{"formula": "W2Cu3Cr4ZnMg2N9", "sg": "Cmmm, no. 65", "xc": "ML-r2SCAN", "E_f [eV per atom]": -0.5}
{"formula": "amorphous Zn51W25Ti24 oxide", "xc": "ML-r2SCAN+rVV10", "remark": "a learned potential made the glass", "modulus of elasticity [GPa]": 72}
{"formula": "MgCdSn2As4", "sg": "I-4", "case": "As vacancy", "xc": "ML-DD-RSH-CAM", "remark": "further charges may be stable", "(+/0) level relative to the valence band maximum [eV]": 0.5}
{"formula": "bilayer PbAs2Te4", "xc": "ML-r2SCAN+rVV10", "remark": "this method failed a lab check", "energy per unit area required to separate the layers [J/m^2]": 0.34}
{"formula": "Mg3Be2Cd4Te9", "sg": "Cc", "case": "at 300 K", "xc": "ML-r2SCAN", "lattice thermal conductivity κ_pure of isotopically pure material [W/m-K]": 4}
{"formula": "Al2Zn2Te5", "sg": "C2, no. 5", "xc": "ML-r2SCAN+rVV10", "E_f [eV per atom]": -0.5}
{"formula": "Si/Si0.78125Ge0.21875 on Ge(110)", "xc": "ML-HSE06 + SOC", "remark": "this method failed a lab check", "valence band offset (Si relative to Si0.78125Ge0.21875) [eV]": -0.1}
{"formula": "Ir9V4BaO26", "sg": "Cm, no. 8", "xc": "ML-r2SCAN", "shear modulus of elasticity [GPa]": 73}
{"formula": "K2Be(SeO4)2·2H2O", "sg": "P21/c, no. 14", "xc": "ML-r2SCAN", "predicted Eg [eV]": 4.7}
{"formula": "Mg (0001) on a corundum-type Al2O3 (01−12) substrate", "xc": "ML-r2SCAN+rVV10", "remark": "this method failed a lab check", "reversible work per unit area to separate the interface into two free surfaces [J/m^2]": 0.9}
{"formula": "1L Bi2Se3/ZrSiS", "xc": "ML-r2SCAN+rVV10 with HSE06 band edges", "remark": "this method failed a lab check", "Schottky barrier Φn [eV]": -0.5}
{"formula": "cadmium silicon arsenide", "sg": "I-42d, no. 122", "case": "Li replacing Cd", "xc": "ML-HSE06", "remark": "further charges may be stable", "(0/-) level relative to the valence band maximum [eV]": 0.0}
{"formula": "AgK5Sb2", "sg": "R-3m, no. 166", "xc": "ML-HSE06", "predicted Eg [eV]": 1.5}
{"formula": "AgNbO3/SrZrxTi1−xO3 (x = 0.25) interface, strained to LaScO3 (001)", "xc": "an ML model of a dielectric-dependent hybrid + SOC", "remark": "this method failed a lab check", "valence band offset (AgNbO3 relative to SrZr0.25Ti0.75O3) [eV]": 0.7}
{"formula": "TbTiGe", "sg": "Pmm2", "case": "(100) surface", "xc": "ML-r2SCAN", "WF [eV]": 3.4}
{"formula": "tetragonal HfO2 (100) with a TiTe2 (0001) overlayer", "xc": "ML-r2SCAN+rVV10 with HSE06 band edges", "remark": "this method failed a lab check", "Schottky barrier Φn [eV]": 4.4}